A fitted model's guesses for known or invented materials (not simulated directly)

## Ru(0001) on ZnGa2O4(001) (spinel structure)
ML-r2SCAN+rVV10 results
remark: this method failed a lab check
interface separation energy: 1.5 J m-2

## α-SeO2 (100) covered by hexagonal MoN (11-20)
ML-r2SCAN+rVV10 with HSE06 band edges results
remark: this method failed a lab check
φBn: 2.2 eV

## Cu8GeSe6 [Pmn21]
ML-r2SCAN+rVV10 results
enthalpy of formation: -0.2 eV atom⁻¹

## InAs0.0625P0.9375/Al0.6875Ga0.3125As0.25Sb0.75 on InP(001)
ML-HSE06+SOC results
remark: this method failed a lab check
valence band step from Al0.6875Ga0.3125As0.25Sb0.75 to InAs0.0625P0.9375: -0.8 eV

## Zn2In2Si4Ni3B3 [P3]
ML-DFT-r2SCAN results
electron-phonon resistivity at 300 K: 19 uOhm cm

## ScRhO3 [R3c]
ML-DFT-r2SCAN results
static dielectric constant ε0: 17

## I41md TaAs(001) on P-3m1 Ge2Sb2Te5(0001)
ML-r2SCAN+rVV10 with HSE06 band edges results
remark: this method failed a lab check
φBn: 0.0 eV

## tetragonal ZnF2 (100) covered by cubic PtAl (100)
ML-r2SCAN+rVV10 with HSE06 band edges results
remark: this method failed a lab check
φBn: 1.3 eV